Values estimated by a neural network for possibly hypothetical materials:

crystal; symmetry; functional; ρλ along the worst axis [×10⁻¹⁶ Ω m²]
CoMnSrAs₂; R3; ML-r2SCAN meta-GGA; 118
AlNi₈As₂; Immm; ML-r2SCAN meta-GGA; 20.9
Rh₂Ni₃Mn₄; C2/m; ML-r2SCAN meta-GGA; 23.0
BiPd4Au; Cmmm; ML-r2SCAN meta-GGA; 17.5
Au₅Mg₂Pd; C2/m; ML-r2SCAN meta-GGA; 13.8
CuNb₃Ge₃; C2/m; ML-r2SCAN meta-GGA; 42.8
PtSr₃LiO₆; R3̄c; ML-r2SCAN meta-GGA; 73
Ni₄CrSc₄ZrS₄; Amm2; ML-r2SCAN meta-GGA; 88